1L-InSe on a PdBi₂ electrode by ML-r²SCAN+rVV10 => work of adhesion W_adh for rigid separation 0.3 J/m^2
1L-PdSe₂ on a copper(100) electrode by ML-r²SCAN+rVV10 => work of adhesion W_adh for rigid separation 2.0 J/m^2
1L-BiOI on a cobalt disilicide (111) electrode by ML-r²SCAN+rVV10 => work of adhesion W_adh for rigid separation 0.3 J/m^2
monolayer MoSSe (S side down) on WSi2(110) by ML-r²SCAN+rVV10 => work of adhesion W_adh for rigid separation 1.1 J/m^2
1L-MoS₂ on a tungsten disilicide (110) electrode by ML-r²SCAN+rVV10 => work of adhesion W_adh for rigid separation 0.9 J/m^2
monolayer MoSSe (S side down) on Al(100) by ML-r²SCAN+rVV10 => work of adhesion W_adh for rigid separation 0.5 J/m^2
1L-α-In₂Se₃ (tetrahedral indium down) on an arsenic(01-12) electrode by ML-r²SCAN+rVV10 => work of adhesion W_adh for rigid separation 0.3 J/m^2
1L-TiS₃ on a gold(100) electrode by ML-r²SCAN+rVV10 => work of adhesion W_adh for rigid separation 0.7 J/m^2
1L-ZrS₃ on an yttrium(0001) electrode by ML-r²SCAN+rVV10 => work of adhesion W_adh for rigid separation 5.9 J/m^2
monolayer HfSe2 on Ir(111) by ML-r²SCAN+rVV10 => work of adhesion W_adh for rigid separation 1.1 J/m^2
monolayer h-BN on V(110) by ML-r²SCAN+rVV10 => work of adhesion W_adh for rigid separation 1.6 J/m^2
1L-PtSe₂ on an aluminum(100) electrode by ML-r²SCAN+rVV10 => work of adhesion W_adh for rigid separation 0.6 J/m^2
1L-PdSe₂ on a titanium carbide (100) electrode by ML-r²SCAN+rVV10 => work of adhesion W_adh for rigid separation 1.0 J/m^2
1L-α-In₂Se₃ (tetrahedral indium down) on a titanium carbide (100) electrode by ML-r²SCAN+rVV10 => work of adhesion W_adh for rigid separation 0.3 J/m^2
1L-SnSe on a titanium nitride (110) electrode by ML-r²SCAN+rVV10 => work of adhesion W_adh for rigid separation 3.1 J/m^2
1L-ZrS₂ on a zirconium silicon sulfide electrode by ML-r²SCAN+rVV10 => work of adhesion W_adh for rigid separation 0.3 J/m^2